Task: estimate the ML-r2SCAN result for NbCoPd6 in Pm.
Answer: estimated VBM–CBM gap 0.00 eV